Estimated by a model fitted to DFT

ML-predicted r2SCAN+rVV10 gives PbTe(100) [Fm-3m] covered by Nb₃Sn(100) [Pm-3n] (remark: this method failed a lab check: work of separation) a work of interfacial separation of 1.7 J/m^2.
ML-predicted r2SCAN+rVV10 gives NdSe₂(10-2) [P2₁/c] covered by CaCl₂(100) [Pnnm] a work of interfacial separation of 0.7 J/m^2.
ML-predicted r2SCAN+rVV10 gives Fd-3m ZnAl2O4(100) on R-3m Ba3V2O8(01-15) a work of interfacial separation of 1.5 J/m^2.
ML-predicted r2SCAN+rVV10 gives TiS₃(10-1) [P2₁/m] covered by ZnSe(110) [F-43m] a work of interfacial separation of 0.3 J/m^2.
ML-predicted r2SCAN+rVV10 gives Ag₂ZnSnS₄(001) [I-42m] covered by Pt₂Si(100) [I4/mmm] (remark: this method failed a lab check: work of separation) a work of interfacial separation of 1.2 J/m^2.
ML-predicted r2SCAN+rVV10 predicts that BaSnO₃(110) [Pm-3m] covered by TmAu(110) [Pm-3m] (remark: this method failed a lab check: work of separation) has a work of interfacial separation of 2.6 J/m^2.
ML-predicted r2SCAN+rVV10 gives CeO₂(111) covered by AgMg(110) (remark: this method failed a lab check: a work of adhesion's change between two substrates) a work of separation (WoS) of 1.5 J/m^2.
ML-predicted r2SCAN+rVV10 gives P-421c Pd4S(001) on Im-3m Cs(110) a work of interfacial separation of 1.7 J/m^2.
ML-predicted r2SCAN+rVV10 predicts that CuScO₂(11-20) [P6₃/mmc] covered by LuS(100) [Fm-3m] (remark: this method failed a lab check: work of separation) has a work of interfacial separation of 1.1 J/m^2.
ML-predicted r2SCAN+rVV10 predicts that Cmcm Pd3Te2(010) on Pm-3m NbIr3(110) has a work of interfacial separation of 3.6 J/m^2.
ML-predicted r2SCAN+rVV10 gives CaSnO₃(001) covered by Cu(111) (remark: this method failed a lab check: a work of adhesion's change between two substrates) a work of separation (WoS) of 1.4 J/m^2.
ML-predicted r2SCAN+rVV10 gives Ga₂O₃(100) [C2/m] covered by GeS(100) [Pnma] a work of interfacial separation of 0.5 J/m^2.